These calculated values have been blurred a little, so none is exact

Calculations on manganese hopping between interstitial positions in bulk 2H-tungsten disulphide (q=0, unpaired electrons: 3) with approximate r²SCAN (remark: In r2SCAN, at the highest saddle, 1.0 electrons are in levels that lie above the host's conduction edge or under 0.15 eV below it, so they may be the host's, and the defect may not hold this charge there) yield an energy barrier for migration within the (0 0 1) plane of 0.17 eV.